A fitted model's guesses for known or invented materials (not calculations).

crystal, symmetry, method, predicted band gap E_g [eV]
V2BaLiSi4O12, P21/m, ML-HSE06, 1.15
OsY6Li4Cl2O13, R-3, ML-HSE06, 1.50
C8H14CdCl2N6O2, P-1, ML-HSE06, 5.14
CaYAgO3, Cmcm, ML-HSE06, 3.47
NaAcO2N4, I422, ML-HSE06, 4.64
Th3ZrPt4O16, P42/nmc, ML-HSE06, 2.91
ZnBe5As4, I4/m, ML-HSE06, 0.60
Lu2OS2, Fddd, ML-HSE06, 3.30
V4Mn2CS10, P2/m, ML-HSE06, 0.04
CrCsBr2F, P6/mcc, ML-HSE06, 2.95
U2Fe2F5, Cmmm, ML-HSE06, 0.00
In6HfCa2BaO14, P-6, ML-HSE06, 3.82
Cs2MnCl6, I4/mmm, ML-GW (G0W0@HSE06), 3.27
Ba4Ag2HgCd3V6O24, P1, ML-HSE06, 3.72
ordered RaGe1.5Si0.5O5, Pc, ML-HSE06, 5.21
C11H9F2PO2, P-1, ML-HSE06, 4.46
ZnAl2MnZrCeO10, P-1, ML-HSE06, 2.77
SnPtCu2, P4/mmm, ML-HSE06, 0.00
NbSrO3F, Pna21, ML-HSE06, 4.70
Sn2Na2Se3, I213, ML-HSE06, 1.25
PbReBa2O6, R-3m, ML-HSE06, 1.86
Mn7CrSi16O40, P1, ML-HSE06, 3.36
RbZr2Sb3O12, R-3c, ML-HSE06, 5.04
PdKCsBr4, Pmmm, ML-HSE06, 2.63
Ba2NaSr5F15, Pna21, ML-HSE06, 8.77
Hg3Zn5O, P4/mmm, ML-HSE06, 0.00
KAgBaSiSe4, P-1, ML-HSE06, 2.55
TlNHF, Pm, ML-HSE06+D3, 1.62
PtFeS2, R-3m, ML-HSE06, 0.00
Al4CuNa3Si8O24, P2, ML-HSE06, 4.18
MnCoAsO6, C2/c, ML-HSE06, 2.06
Pb2In2Ba2Se7, P-6m2, ML-HSE06, 1.15